Estimated by a model fitted to DFT

[ML-predicted HSE06] polar orthorhombic HfO2, Ti_int [+1]: diffusion barrier = 2.78 eV
[estimated r2SCAN] ZnS, interstitial Ge atom in charge state 0, zinc-blende: diffusion barrier = 0.75 eV
[surrogate HSE06] zinc-blende BAs, Pt interstitial in charge state +2: activation energy for migration = 1.85 eV
[ML-predicted r2SCAN] In0.5Ga0.5As, with In and Ga in alternate (001) planes (the real alloy is mostly random), F on As moving with a neighbouring V_As in charge state +3: migration energy = 2.2 eV
[ML-estimated r2SCAN] Al2O3 (R-3c), Fe migration by the vacancy mechanism, corundum, on Al's site, paired with a vacancy of Al, charge -1: rate-limiting migration barrier = 2.79 eV
[ML-predicted r2SCAN] monoclinic ZrO2, C_O with a neighbouring V_O with charge +2: migration energy = 2.23 eV
[surrogate r2SCAN] Cu2O, interstitial Ag atom in the +1 charge state, cuprite: energy barrier for diffusion (excluding formation) = 0.3 eV
[surrogate r2SCAN] InP, interstitial Ru atom in charge state +3, zinc-blende: energy barrier for diffusion (excluding formation) = 1.51 eV
[estimated HSE06] SiC (P63mc), Si-site Mn with an adjacent Si vacancy in the 0 charge state, 4H: migration barrier = 4.96 eV
[surrogate r2SCAN] wurtzite GaN, +4 state of diffusing W interstitials: migration barrier = 1.46 eV
[ML-r2SCAN] ZnTe (F-43m), S substituting Te and migrating via a Te vacancy with charge 0, zinc-blende: kinetic barrier to long-range diffusion = 1.93 eV
[estimated HSE06] zinc-blende GaSb, Sn substituting Ga and migrating via a Ga vacancy, q = 0: diffusion barrier = 1.74 eV